ML-r2SCAN predicts that SrNi3CoB [P6/mmm] has a visible light transmittance of a 10 nm film of 25.1 %.
ML-r2SCAN gives NiO3Zn2 [Cmc2_1] a cohesive energy of the solid of 4.06 eV per atom.
ML-r2SCAN predicts that Sc2NbSi3 [Fmmm] has a stiffness matrix element C33 of 252 GPa.
ML-r2SCAN+U+rVV10 gives Br4CoSr [I4_1/a] a me* (DOS) of 20.8 m₀.
ML-r2SCAN gives CaGe2Pd7 [I4/mmm] a longitudinal wave velocity of 4.53 km s⁻¹.
ML-r2SCAN predicts that Sr3V7Rh3 [R-3m] has an Im ε_inter at ħω = 0.75 eV of 48.2.
ML-r2SCAN+rVV10 predicts that chrome carbide (Cr3C2) [R-3m] has a cohesive energy of the solid of 5.26 eV per atom.
ML-r2SCAN predicts that Ge2InMg7 [P3m1] has an Im ε_inter at ħω = 0.75 eV of 11.4.
ML-r2SCAN+rVV10 and r2SCAN gives Al6Mg2Se8Te3 [P6_1] a max. shear d coefficient of 5.4 pC/N.
ML-r2SCAN predicts that CaO6PtSr2 [Immm] has an E-modulus of 137 GPa.
ML-r2SCAN+U predicts that Ag4BaCo2F5H7 [C2] has a magnetic ordering temperature in the mean-field approximation of 34 K.
ML-r2SCAN gives CoRh2Zr [P4/mmm] a stiffness matrix element C44 of 119.5 GPa.
ML-r2SCAN+rVV10 shifted to the HSE06 gap gives BaHgBr2 [R-3m] a direct contribution to the absorption coefficient at 589 nm of 0.0 per μm.
ML-r2SCAN predicts that LaW13 [Fm-3c] has a solar-weighted absorptance of an optically thick sample of 38.6 %.
ML-r2SCAN gives a Ge3O22P2Zn11(102) slab [P2_1/m] an offset of occupied surface levels above the VB edge of 0.401 eV.
ML-r2SCAN+rVV10 gives NaInCl4 [P212121] a ratio of bulk to shear moduli (K/G) of 2.12.
ML-r2SCAN gives Al2BaMg2 [I4/mmm] a solar-weighted absorptance of an optically thick sample of 41.6 %.
ML-r2SCAN+rVV10 gives Ba12K2Rh3S5Sn8 [C2/m] a lowest plasmon energy ħω_pl of 10.0 eV.
ML-r2SCAN+rVV10 predicts that a film of trigonal BaSb2O6(10-12) on orthorhombic ScAlN2(110) [wurtzite (10-10)] has a shortest nearest-neighbour distance across the interface of 1.84 Å.
ML-HSE06 gives Ca2Hf2MnO7 [P-42_1m] an energy change from FM to the most stable non-FM ordering of -23 meV per magnetic atom.
ML-r2SCAN+rVV10 predicts that Bi4Ir10Pr3Pt8 [Immm] has a stiffness matrix element C11 of 284 GPa.
ML-r2SCAN predicts that Al11Mg3 [Immm] has a position of the reflectivity dip of 703 nm.
ML-r2SCAN shifted to the HSE06 gap predicts that FLuO3Sr2 [P4/nmm] has an ideal PCE at 0.5 μm absorber thickness (direct transitions only) of 0.0 %.
ML-r2SCAN+U gives CaF5Mg [P2_12_12_1] (at 300 K) a median heat-carrier MFP of 8.2 nm.